- MoSSe monolayer (S side down)/TiN(100) interface: ML-r²SCAN+rVV10 unrelaxed work of separation W_sep 0.82 J m⁻²
- monolayer PbI2 on CoSi2(111): ML-r²SCAN+rVV10 unrelaxed work of separation W_sep 0.25 J m⁻²
- arsenene monolayer/Ca₂N interface: ML-r²SCAN+rVV10 unrelaxed work of separation W_sep 1.72 J m⁻²
- GaTe monolayer/Zn(101̄0) interface: ML-r²SCAN+rVV10 unrelaxed work of separation W_sep 0.32 J m⁻²
- PdSe₂ monolayer/Al(111) interface: ML-r²SCAN+rVV10 unrelaxed work of separation W_sep 2.28 J m⁻²
- SnO monolayer/Mo(110) interface: ML-r²SCAN+rVV10 unrelaxed work of separation W_sep 1.73 J m⁻²
- monolayer ZrNCl on ZrSiTe: ML-r²SCAN+rVV10 unrelaxed work of separation W_sep 0.22 J m⁻²
- monolayer GaTe on Fe(110): ML-r²SCAN+rVV10 unrelaxed work of separation W_sep 1.20 J m⁻²
- SnSe monolayer/Au(100) interface: ML-r²SCAN+rVV10 unrelaxed work of separation W_sep 1.02 J m⁻²
- monolayer antimonene on Au(111): ML-r²SCAN+rVV10 unrelaxed work of separation W_sep 0.95 J m⁻²
- PbI₂ monolayer/ZrSiTe interface: ML-r²SCAN+rVV10 unrelaxed work of separation W_sep 0.19 J m⁻²
- TiS₃ monolayer/IrTe₂ interface: ML-r²SCAN+rVV10 unrelaxed work of separation W_sep 0.33 J m⁻²
- ZrSe₃ monolayer/Cu₃Au(111) interface: ML-r²SCAN+rVV10 unrelaxed work of separation W_sep 1.33 J m⁻²
- monolayer PtTe2 on Sn(101): ML-r²SCAN+rVV10 unrelaxed work of separation W_sep 0.53 J m⁻²
- MoSSe monolayer (Se side down)/RhTe₂ interface: ML-r²SCAN+rVV10 unrelaxed work of separation W_sep 0.32 J m⁻²
- ZrS₃ monolayer/AuIn₂(111) interface: ML-r²SCAN+rVV10 unrelaxed work of separation W_sep 0.45 J m⁻²